Estimated by a model fitted to DFT

film of NiSb(10-11) on Cu3Au(100); ML-estimated r²SCAN+rVV10; W_sep 2.8 J m-2
Co(0001)/V-terminated A15-structured V3Si(111); ML-estimated r²SCAN+rVV10 (remark: this method has passed no lab check, and failed one on pairs that react); W_sep 4.4 J m-2